Surrogate-model predictions

1. W (110) [Im-3m]/MgTiO3 (01-12) [R-3] interface: ML-predicted r²SCAN+rVV10 (remark: this method failed a lab check: work of separation) work of separation W_sep 2.03 J/m2
2. YPt2 (111) [Fd-3m]/Hf2Si (001) [I4/mcm] interface: ML-predicted r²SCAN+rVV10 work of separation W_sep 4.38 J/m2
3. Rh (100) [Fm-3m]/Pd (100) [Fm-3m] interface: ML-predicted r²SCAN+rVV10 work of separation W_sep 5.11 J/m2
4. AlGaAs2 (100) [P-4m2] [zincblende (110)]/RbO (001) [Immm] interface: ML-predicted r²SCAN+rVV10 work of separation W_sep 0.43 J/m2
5. Ag2F (10-10) [P-3m1]/In (101) [I4/mmm] interface: ML-predicted r²SCAN+rVV10 work of separation W_sep 1.49 J/m2
6. TaIr3 (111) [Pm-3m]/CrB4 (001) [Pnnm] interface: ML-predicted r²SCAN+rVV10 work of separation W_sep 5.08 J/m2
7. In2Si2O7 (010) [C2/m]/Cs2PtCl6 (111) [Fm-3m] interface: ML-predicted r²SCAN+rVV10 work of separation W_sep 0.57 J/m2
8. Ta2Si (101) [I4/mcm]/MoP (10-11) [P-6m2] interface: ML-predicted r²SCAN+rVV10 work of separation W_sep 4.18 J/m2
9. HoTl (111) [Pm-3m]/V2AlC (0001) [P6_3/mmc] interface: ML-predicted r²SCAN+rVV10 work of separation W_sep 3.06 J/m2
10. Fm-3m PtSn2(110) on I41/amd YSi2(101): ML-predicted r²SCAN+rVV10 work of separation W_sep 1.47 J/m2
11. Sc2C (10-10) [P-3m1]/Zr2Si (001) [I4/mcm] interface: ML-predicted r²SCAN+rVV10 work of separation W_sep 2.4 J/m2
12. I4/mmm VNi3(001) on Im-3m Cs(110): ML-predicted r²SCAN+rVV10 work of separation W_sep 1.07 J/m2
13. Fm-3m BaTe(100) on R-3c GaBO3(10-14): ML-predicted r²SCAN+rVV10 work of separation W_sep 0.51 J/m2
14. YRh2 (111) [Fd-3m]/Ti2AlC (0001) [P6_3/mmc] interface: ML-predicted r²SCAN+rVV10 work of separation W_sep 3.79 J/m2
15. LuS (100) [Fm-3m]/SrCN2 (11-20) [R-3m] interface: ML-predicted r²SCAN+rVV10 (remark: this method failed a lab check: work of separation) work of separation W_sep 0.89 J/m2
16. P63/mmc InGaO3(10-10) on P63/mmc MoSe2(0001): ML-predicted r²SCAN+rVV10 work of separation W_sep 0.38 J/m2
17. Co2FeAl (111) [Fm-3m]/SrGd2O4 (001) [Pnma] interface: ML-predicted r²SCAN+rVV10 (remark: this method failed a lab check: work of separation) work of separation W_sep 1.51 J/m2
18. Ca3WO6 (001) [P2_1/c]/TiS3 (001) [P2_1/m] interface: ML-predicted r²SCAN+rVV10 work of separation W_sep 0.42 J/m2
19. FeAl6 (001) [Cmcm]/Pt (111) [Fm-3m] interface: ML-predicted r²SCAN+rVV10 work of separation W_sep 4.89 J/m2
20. Ta5Si3 (110) [I4/mcm]/Co2B (110) [I4/mcm] interface: ML-predicted r²SCAN+rVV10 work of separation W_sep 5 J/m2
21. WSi2 (101) [I4/mmm]/CaSO4 (100) [Cmcm] interface: ML-predicted r²SCAN+rVV10 (remark: this method failed a lab check: work of separation) work of separation W_sep 0.38 J/m2
22. Zr3AlN (010) [Cmcm]/CaCN2 (11-20) [R-3m] interface: ML-predicted r²SCAN+rVV10 (remark: this method failed a lab check: work of separation) work of separation W_sep 1.31 J/m2
23. Pt3Ge (101) [I4/mcm]/Co2Si (001) [Pnma] interface: ML-predicted r²SCAN+rVV10 work of separation W_sep 3.64 J/m2
24. interface between Pb (111) and TaSi2 (10−11): ML-predicted r²SCAN+rVV10 (remark: this method has passed no lab check, and failed one on pairs that react) work of separation W_sep 1.48 J/m2